{"formula": "CaSr2N2", "sg": "P-3m1", "xc": "ML-DFT (r2SCAN)", "m_h [m_0]": 1.47}
{"formula": "C6H8N2OS", "sg": "P21/c", "xc": "ML-DFT (r2SCAN)", "m_h [m_0]": 6.8}
{"formula": "LaGdFe2O6", "sg": "C2/c", "xc": "ML-DFT (r2SCAN)", "m_h [m_0]": 2.62}
{"formula": "C22H18CuN2O18Yb2", "sg": "P-1", "xc": "ML-r2SCAN+rVV10", "m_h [m_0]": 21.4}
{"formula": "BaScB2RhO3F8", "sg": "P21/c", "xc": "ML-DFT (r2SCAN)", "m_h [m_0]": 21.1}
{"formula": "SrBeCdHgS4", "sg": "P-1", "xc": "ML-r2SCAN, averaged at 300 K, over all directions", "average hole effective mass [m_0]": 1.16}
{"formula": "CaSn2Te3", "sg": "I4/mmm", "xc": "ML-r2SCAN+rVV10", "m_h [m_0]": 0.120}
{"formula": "In3ScN4", "sg": "Cm", "xc": "ML-HSE06 with spin-orbit coupling where it matters, averaged at 300 K, over all directions", "average hole effective mass (HSE06) [m_0]": 1.46}
{"formula": "Ag2ScSbO5", "sg": "I4/mmm", "xc": "ML-r2SCAN+rVV10", "m_h [m_0]": 2.23}
{"formula": "K3Rb4NaFe8Cl24F8", "sg": "P-1", "xc": "ML-r2SCAN+U+rVV10", "m_h [m_0]": 7.7}
{"formula": "C9H5ClN2OS", "sg": "P-1", "xc": "ML-r2SCAN+rVV10", "m_h [m_0]": 6.2}
{"formula": "CsCl3O4", "sg": "C2/c", "xc": "ML-DFT (r2SCAN)", "m_h [m_0]": 6.0}
{"formula": "Ag3Mo3O9(PO4)", "sg": "P1", "xc": "ML-DFT (r2SCAN)", "m_h [m_0]": 7.1}
{"formula": "Pd2Lu2O7", "sg": "Fd-3m", "xc": "ML-DFT (r2SCAN)", "m_h [m_0]": 2.25}
{"formula": "Li12H12BrFN2O3", "sg": "P-1", "xc": "ML-r2SCAN+rVV10", "m_h [m_0]": 13.8}
{"formula": "Na3Cs3W2O6F6", "sg": "R-3", "xc": "ML-DFT (r2SCAN)", "m_h [m_0]": 17.5}
{"formula": "Sr6AgAt2N3", "sg": "P31c", "xc": "ML-r2SCAN+rVV10", "m_h [m_0]": 8.1}
{"formula": "RbSrAt3", "sg": "Cmcm", "xc": "ML-r2SCAN, averaged at 300 K, over all directions", "average hole effective mass [m_0]": 1.64}
{"formula": "LaCuGeO5", "sg": "P-1", "xc": "ML-r2SCAN+U", "m_h [m_0]": 3.6}
{"formula": "NaCa2YCl8", "sg": "P2/m", "xc": "ML-r2SCAN+rVV10", "m_h [m_0]": 3.8}
{"formula": "Mn6Al3Si8N18", "sg": "P1", "xc": "ML-DFT (r2SCAN)", "m_h [m_0]": 4.8}
{"formula": "Ra8Hf3Ti4PtO24", "sg": "P21/c", "xc": "ML-DFT (r2SCAN)", "m_h [m_0]": 4.7}
{"formula": "La2AgInTe5", "sg": "Cmc21", "xc": "ML-r2SCAN+rVV10", "m_h [m_0]": 0.66}
{"formula": "Cs2Li8U11W2O44", "sg": "P-1", "xc": "ML-DFT (r2SCAN)", "m_h [m_0]": 6.5}